# Output of a DFT surrogate

We ran an ML model of a learned potential on amorphous germanium-silicon-selenium (17 at.% Ge, 24 at.% Si and 59 at.% Se) and found that its mass density is 3.61 g/cm³.

We ran ML-r²SCAN on Ga5Pd3La2 (Ibam) and found that its estimated Eg is 0.00 eV.

When P63/mmc Hf(0001) on F-43m BP(111)B, fit 2 is calculated with ML-r²SCAN+rVV10 with HSE06 band edges (remark: this method failed a lab check), the Schottky barrier Φn is 0.83 eV.

We ran ML-r²SCAN+U on MnMoO4 (P-1) and found that its elastic shear modulus is 32.7 GPa.

We ran ML-r²SCAN+rVV10 on Bi3AgK4Cs6Br20 (P2/m) and found that its estimated Eg is 2.77 eV.

When Sn2Al3CuCa3 (P-62m) is calculated with ML-r²SCAN, the plasma frequency ωp is 3.03 eV.

We ran ML-r²SCAN on a film of crystalline Ta3TiN4 on ZrO2 (remark: a learned potential made the glass; this method failed a lab check) and found that its effective metal work function is 3.97 eV.

When the (12-32) face of AlScLa2O6 (R-3) (from the bulk band edges) is calculated with ML-HSE, the ionisation energy is 6.84 eV.

We ran ML-r²SCAN on ErSb deposited on CdS(0001) and found that its interfacial energy γ is -1.28 J/m2.

We ran ML-r²SCAN+rVV10 on SrBaAsBr (P3) and found that its average electron effective mass is 0.47 m0.

We ran ML-r²SCAN+rVV10 on amorphous Si47Al28Hf25 oxide (remark: a learned potential made the glass) and found that its per-atom formation energy is -3.18 eV per atom.

When Sr6CaZrB6O18 (Pmmn) (at T = 300 K) is calculated with ML-r²SCAN, the isotopically pure κph is 1.47 W/mK.

We ran ML-HSE on Bi2CsBr7 (P-1) and found that its electronic part of the relative permittivity (εel) is 4.15.

We ran ML-HSE on a strontium vacancy defect in Rh2Mo8Ga2ZrSr4O36 (P-1) (remark: further charges may be stable) and found that its E(+1/0) - E_VBM is 0.46 eV.

When amorphous Zr21.1La14.7O64.2 is calculated with ML-r²SCAN+rVV10 (remark: a learned potential made the glass), the Young modulus is 108 GPa.

We ran ML-r²SCAN with HSE06 band edges on an antimony atom occupying a germanium lattice site in ZnCu2GeS4 (I-42m) (remark: further charges may be stable) and found that its E(+1/0) - E_VBM is 0.78 eV.

We ran ML-r²SCAN on Sc5Ca3Sr2Sb3P2 (P3m1) and found that its intrinsic resistivity at 300 K is 64 micro-ohm cm.

We ran ML-r²SCAN+rVV10 on K3Ca2P6AuO20 (P-1) (remark: without LO-TO splitting) and found that its maximum zone-center phonon frequency (no LO-TO splitting) is 1267 cm^-1.

When amorphous Si0.6Al0.4O1.8 on Si is calculated with ML-r²SCAN with hybrid band edges (remark: a learned potential made the glass; this method failed a lab check), the conduction-band offset ΔEc (Si0.6Al0.4O1.8 relative to Si) is 2.46 eV.

When TiSe5 (Cmcm) is calculated with ML-r²SCAN+rVV10, the bulk elastic modulus is 30.5 GPa.

We ran ML-r²SCAN+rVV10 on NpFr2I5Cl (I4mm) and found that its mh is 2.08 m0.

We ran ML-r²SCAN+rVV10 with HSE06 band edges on Cr(110) on a Pb-terminated PbTiO3(100) (tetragonal perovskite type) substrate and found that its Schottky barrier Φn is 0.63 eV.

When amorphous Ge72Zn12Sn9W7 oxide is calculated with ML-r²SCAN+rVV10 (remark: a learned potential made the glass), the per-atom formation energy is -1.73 eV per atom.

When Zr10H10TiAs4O4 (P2_1/c) is calculated with ML-r²SCAN+rVV10, the E_form is -1.40 eV per atom.